Neural-network predictions for known or invented materials (not first-principles results):

At the ML-r2SCAN+rVV10 with HSE06 band edges level, a S monovacancy (V$_\text{S}$) in In$_{10}$Se$_{12}$S$_3$ (P1) (remark: further charges may be stable) shows a transition level above valence band (0/-1) of 1.59 eV.